Estimates for ideal, clean interfaces

With ML-estimated r2SCAN+rVV10, we obtain for ThRh3(111) [Pm-3m]/Pt2B(0001) [P63/mmc] an ideal work of separation of 4 J/m^2.
With ML-estimated r2SCAN+rVV10, we obtain for Pt2Ge(10-11) [P-62m]/niobium arsenide (001) [I41md] an ideal work of separation of 4 J/m^2.
Calculations on Sr2Ru3O10(10-1) [C2/m]/Bi2OS2(001) [P4/nmm] with ML-estimated r2SCAN+rVV10 (remark: this method failed a lab check: work of separation) yield an ideal work of separation of 0.9 J/m^2.
Calculations on dihafnium sulfide (10-10) [P63/mmc]/thorium mononitride (111) [Fm-3m] with ML-estimated r2SCAN+rVV10 yield an ideal work of separation of 2.3 J/m^2.
With ML-estimated r2SCAN+rVV10, we obtain for titanium(0001) [P63/mmc]/platinum monogermanide (101) [Pnma] an ideal work of separation of 4.2 J/m^2.
Calculations on CoPt(101) [P4/mmm]/barium fluoride (110) [Fm-3m] with ML-estimated r2SCAN+rVV10 (remark: this method failed a lab check: work of separation) yield an ideal work of separation of 0.4 J/m^2.
Calculations on strontium disulfide (112) [I4/mcm]/cesium bromide (110) [Pm-3m] with ML-estimated r2SCAN+rVV10 yield an ideal work of separation of 0.8 J/m^2.
Calculations on SrSn(111) [Cmcm]/ZrPtGe(100) [Pnma] with ML-estimated r2SCAN+rVV10 yield an ideal work of separation of 1.9 J/m^2.
With ML-estimated r2SCAN+rVV10, we obtain for CoGa(110) [Pm-3m]/Zr3AlN(010) [Cmcm] an ideal work of separation of 3.8 J/m^2.
With ML-estimated r2SCAN+rVV10, we obtain for dihafnium silicide (001) [I4/mcm]/Ni5Ge3(100) [C2] an ideal work of separation of 4.9 J/m^2.
With ML-estimated r2SCAN+rVV10, we obtain for Ta5N6(10-10) [P63/mcm]/titanium(10-11) [P63/mmc] an ideal work of separation of 5.5 J/m^2.
Calculations on ZrIr3(100) [Pm-3m]/vanadium aluminum carbide (0001) [P63/mmc] with ML-estimated r2SCAN+rVV10 yield an ideal work of separation of 6.3 J/m^2.